Approximate values: calculated results with some random noise added.

At the approximate r2SCAN level, the E_mig for 3D diffusion for vacancy-assisted diffusion of substitutional sodium on zinc sites in zinc-blende ZnTe (F-43m, -3 charge state) (remark: The guest and the vacancy have formal charges of one sign, so they may repel, and be kept together only by the definition; In r2SCAN a form with the empty site further from the guest, or the host further rearranged, lies up to 0.2 eV below the lowest compact form) is 1.6 eV.
Going by approximate HSE06, the barrier to migration in the [0 0 1] direction for interstitial fluorine (F_i) diffusion in rutile GeO2 (P42/mnm, -1 charge state) should be about 0.1 eV.
As for vanadium migration by the interstitial mechanism in ZnO (P63mc, wurtzite, charge +3, unpaired electrons: 2) (remark: In r2SCAN a form with the displaced host atom further from the guest, or the host further rearranged, lies up to 0.3 eV below the lowest compact form), the E_mig for 3D diffusion with approximate r2SCAN comes out at about 1.41 eV.
For the migration barrier in the (0 0 1) plane of interstitial carbon (C_i) diffusion in wurtzite ZnO (P63mc, +2 charge state), approximate HSE06 yields 1.24 eV.
Approximate HSE06 predicts the migration barrier in the (0 0 1) plane for interstitial cobalt (Co_i) diffusion in hexagonal BN (P63/mmc, +1 charge state, unpaired electrons: 2) to be about 0.4 eV.
Modelling interstitial vanadium diffusion in zinc-blende ZnTe (F-43m, neutral, unpaired electrons: 3) (remark: The search reached its limit of time before it had tried every likely hop, so a lower path is likelier than usual; In r2SCAN, at the highest saddle, a mostly filled level lies 0.31 eV above the host's conduction edge, so with that method's gap the defect may not hold this charge there; If the spin changes on the way, to 5 unpaired electrons, the barrier in r2SCAN could be as low as 0.73 eV; If the spin changes on the way, to 5 unpaired electrons, the barrier in HSE06 could be as low as 0.82 eV) with approximate r2SCAN, one finds that the E_mig for 3D diffusion is about 0.64 eV.
The migration barrier in the (0 0 1) plane obtained with approximate r2SCAN for interstitial ruthenium (Ru_i) diffusion in 4H-SiC (P63mc, +2 charge state) is about 2.89 eV.
With exchange and correlation described by approximate r2SCAN, the migration barrier in the (0 0 1) plane for interstitial calcium (Ca_i) diffusion in wurtzite ZnO (P63mc, +2 charge state) (remark: In r2SCAN a form with the displaced host atom further from the guest, or the host further rearranged, lies up to 0.3 eV below the lowest compact form) is about 0.26 eV.
Within the approximate r2SCAN approximation, the E_mig for 3D diffusion for P migration by the vacancy mechanism in GaN (P63mc, wurtzite, on N's site, paired with a vacancy of N, charge +1) takes the value about 4.66 eV.
With the approximate HSE06 functional, the migration barrier in the (0 0 1) plane for interstitial platinum (Pt_i) diffusion in wurtzite ZnO (P63mc, +1 charge state, unpaired electrons: 1) works out to 0.35 eV.
Q: What is the approximate HSE06 E_mig for 3D diffusion for interstitial aluminum (Al_i) diffusion in zinc-blende GaAs (F-43m, +1 charge state)? A: about 1.57 eV.
